Surrogate-model predictions

monoclinic HfO2 (space group P21/c), Cr_i–H_i pair
functional: ML-estimated HSE06
pairing energy (positive = bound) for neutral pair from neutral constituents: 2.16 eV

rutile TiO2 (space group P42/mnm), W_Ti–Zr_Ti pair
functional: ML-predicted HSE06
pairing energy (positive = bound) for Fermi level at the host's own trapped hole's level: 0.02 eV

β-Ga2O3 (space group C2/m), Be on Ga's site next to interstitial Cu
functional: ML-predicted HSE06
remark: shallow levels aren't counted
(+2/+1) double donor level below the conduction band: 3.7 eV

zinc-blende ZnS (space group F-43m), Cl_S–Cl_S pair
functional: ML-predicted HSE06
pairing energy (positive = bound) for Fermi level in the middle of the gap: -0.31 eV

La2O3 (space group P-3m1), P migration by the vacancy mechanism, hexagonal, on La's site, paired with a vacancy of La, charge -1
functional: ML-estimated HSE06
migration barrier: 2.34 eV

AlN, Ca_Al–Sc_Al pair
functional: ML-HSE06
remark: shallow levels aren't counted
(0/-1) acceptor level above the valence band: 1.08 eV

α-SnO, Sr_Sn–Sr_Sn pair
functional: ML-estimated HSE06
pairing energy (positive = bound) for Sr_Sn^0 + Sr_Sn^0 -> (Sr_Sn-Sr_Sn)^0: -0.06 eV

bixbyite In2O3, Y_In–C_i pair
functional: ML-HSE06
pairing energy (positive = bound) for Y_In^0 + C_i^+3 -> (Y_In-C_i)^+3: 0.17 eV

4H-SiC, Be_Si–N_i pair
functional: ML-estimated HSE06
remark: shallow levels aren't counted
(-1/-2) double acceptor level above the valence band: 2.58 eV

Si, V_Si–Cr_i pair
functional: ML-HSE06
pairing energy (positive = bound) for V_Si^-2 + Cr_i^+1 -> (V_Si-Cr_i)^-1: 2.68 eV

quartz (SiO2) (space group P3221), Se_O–Li_i pair
functional: surrogate HSE06
pairing energy (positive = bound) for Se_O^+2 + Li_i^+1 -> (Se_O-Li_i)^+3: -1.56 eV

C (space group Fd-3m), As migration by the interstitial mechanism, diamond-cubic, charge 0
functional: ML-r²SCAN
migration barrier: 3.07 eV

alpha-Al2O3, Y_Al–Al_i pair
functional: estimated HSE06
pairing energy (positive = bound) for Y_Al^0 + Al_i^+3 -> (Y_Al-Al_i)^+3: 0.43 eV

2H-WSe2, Ag_W–V_W pair
functional: surrogate HSE06
pairing energy (positive = bound) for Ag_W^0 + V_W^-1 -> (Ag_W-V_W)^-1: 1.79 eV

InGaZnO4 (space group P2/m), Ta_Zn–W_Zn pair, ordered alloy structure
functional: ML-predicted HSE06
pairing energy (positive = bound) for Ta_Zn^+2 + W_Zn^+1 -> (Ta_Zn-W_Zn)^+3: -0.26 eV

bixbyite Y2O3, F diffusing interstitially, singly positive
functional: ML-HSE06
migration barrier: 2.36 eV